Machine-learning estimates, not calculations

Calculations on Bi on a lattice site complexed with vanadium on a lattice site in Ge-I with ML-HSE06 yield a complex binding energy (Bi_Ge^{+1} + vanadium_Ge^{-1} → (Bi_Ge–vanadium_Ge)^{0}, isolated defects minus complex) of 0.77 eV.

Calculations on Si diffusing interstitially in zincblende GaSb (neutral) with ML-predicted HSE06 yield a migration barrier of 0.63 eV.